ZnMnSc2NO4 (No. 146), at 300 K / ML-r²SCAN / isotopically pure lattice thermal conductivity 7 W/mK
La2MgO4 (No. 227), at 300 K / ML-r²SCAN / isotopically pure lattice thermal conductivity 5 W/mK
SnNdLiO4 (No. 129), at 300 K / ML-r²SCAN / isotopically pure lattice thermal conductivity 6 W/mK
Ca3CdSe4 (No. 215), at 300 K / ML-r2SCAN+rVV10 / isotopically pure lattice thermal conductivity 3.2 W/mK
ZrYO2N (No. 185) / ML-r2SCAN+rVV10 / average lattice thermal conductivity κ_L at 300 K without isotope scattering (Boltzmann transport equation, r2SCAN) 16 W/mK
WAlLu5O12 (No. 5), temperature: 300 / ML-r²SCAN / average lattice thermal conductivity κ_L at 300 K without isotope scattering (Boltzmann transport equation, r2SCAN) 5 W/mK
Bi2Ca2Se5 (No. 164) / ML-r²SCAN / average lattice thermal conductivity κ_L at 300 K without isotope scattering (Boltzmann transport equation, r2SCAN) 2.3 W/mK
GaNi2Hf2As (No. 122), temperature: 300 / ML-r²SCAN / average lattice thermal conductivity κ_L at 300 K without isotope scattering (Boltzmann transport equation, r2SCAN) 12 W/mK
ZrCd6O8 (No. 225), at 300 K / ML-r²SCAN / isotopically pure lattice thermal conductivity 4 W/mK
V2SrO6 (No. 21), at 300 K / ML-r²SCAN / isotopically pure lattice thermal conductivity 2.2 W/mK
Ca2LaC3O9F (No. 2), at 300 K / ML-r²SCAN / isotopically pure lattice thermal conductivity 2.0 W/mK
MgCoRhSe4 (Imma), temperature: 300 / ML-r²SCAN / average lattice thermal conductivity κ_L at 300 K without isotope scattering (Boltzmann transport equation, r2SCAN) 14 W/mK
Hg2ReO6H (No. 8), at 300 K / ML-r²SCAN / isotopically pure lattice thermal conductivity 1.2 W/mK
In2Cu2SeS3 (No. 5) / ML-r²SCAN / average lattice thermal conductivity κ_L at 300 K without isotope scattering (Boltzmann transport equation, r2SCAN) 7 W/mK
TaAlPoTe2O11 (Pmn21) / ML-r2SCAN+rVV10 / average lattice thermal conductivity κ_L at 300 K without isotope scattering (Boltzmann transport equation, r2SCAN) 4 W/mK
YCuSnS3 (Ama2), at 300 K / ML-r²SCAN / isotopically pure lattice thermal conductivity 0.9 W/mK
Al2BeO4 (No. 227), at 300 K / ML-r2SCAN+U / isotopically pure lattice thermal conductivity 43 W/mK
Mg3B2N4 (No. 174), at 300 K / ML-r²SCAN / isotopically pure lattice thermal conductivity 17 W/mK
Sn7Cs7SbSe12 (No. 146), temperature: 300 / ML-r2SCAN+rVV10 / average lattice thermal conductivity κ_L at 300 K without isotope scattering (Boltzmann transport equation, r2SCAN) 0.24 W/mK
Ba4In3AgGeSe9 (I-4), at 300 K / ML-r2SCAN+rVV10 / isotopically pure lattice thermal conductivity 0.4 W/mK
CsLuZnSe3 (Cmcm) / ML-r2SCAN+rVV10 / average lattice thermal conductivity κ_L at 300 K without isotope scattering (Boltzmann transport equation, r2SCAN) 1.8 W/mK
Zn2SrSe3 (No. 71) / ML-r²SCAN / average lattice thermal conductivity κ_L at 300 K without isotope scattering (Boltzmann transport equation, r2SCAN) 1.2 W/mK
AuVPdO4 (P-31m), at 300 K / ML-r2SCAN+U / isotopically pure lattice thermal conductivity 8 W/mK
CaSr2BaSe4 (No. 10), at 300 K / ML-r2SCAN+rVV10 / isotopically pure lattice thermal conductivity 5 W/mK
AlYbTeO6 (No. 163), at 300 K / ML-r²SCAN / isotopically pure lattice thermal conductivity 11 W/mK
BeZnSi2As4 (No. 82), at 300 K / ML-r²SCAN / isotopically pure lattice thermal conductivity 40 W/mK
Ca2B2O5 (P-1) / ML-r2SCAN+rVV10 / average lattice thermal conductivity κ_L at 300 K without isotope scattering (Boltzmann transport equation, r2SCAN) 4 W/mK
Zn3Mg2SeS4 (No. 119) / ML-r²SCAN / average lattice thermal conductivity κ_L at 300 K without isotope scattering (Boltzmann transport equation, r2SCAN) 14 W/mK
Hg2Mg3Rb8K12Cl30 (No. 33), at 300 K / ML-r2SCAN+rVV10 / isotopically pure lattice thermal conductivity 0.4 W/mK
GaMgPS (No. 156), temperature: 300 / ML-r²SCAN / average lattice thermal conductivity κ_L at 300 K without isotope scattering (Boltzmann transport equation, r2SCAN) 33 W/mK
Ga2Se2S (I41md), at 300 K / ML-r2SCAN+rVV10 / isotopically pure lattice thermal conductivity 3 W/mK
Sc2F5 (No. 14), at 300 K / ML-r2SCAN+rVV10 / isotopically pure lattice thermal conductivity 4 W/mK